crystal  functional  remark  hole barrier from the first layer into the second [eV]
β-Al₁.₅In₀.₂₅Ga₀.₂₅O₃–β-Al₁.₂₅In₀.₂₅Ga₀.₅O₃ heterointerface, (010) orientation, at the in-plane lattice constant of β-Al₁.₅In₀.₂₅Ga₀.₂₅O₃  an ML model of a dielectric-dependent hybrid + spin-orbit coupling  this method failed a lab check  -0.05
AgNbO₃–K₀.₅Ag₀.₅NbO₃ heterointerface, (001) orientation, at the in-plane lattice constant of LaAl₀.₇₅Ga₀.₂₅O₃  an ML model of a dielectric-dependent hybrid + spin-orbit coupling  this method failed a lab check  0.38
Ba₀.₅Sr₀.₅TiO₃–CaHfO₃ heterointerface, (001) orientation, at the in-plane lattice constant of NdScO₃  an ML model of a dielectric-dependent hybrid + spin-orbit coupling  this method failed a lab check  0.82
KSbO₃–PbZr₀.₅Ge₀.₅O₃ heterointerface, (001) orientation, at the in-plane lattice constant of SrTiO₃  an ML model of a dielectric-dependent hybrid + spin-orbit coupling  this method failed a lab check  -1.32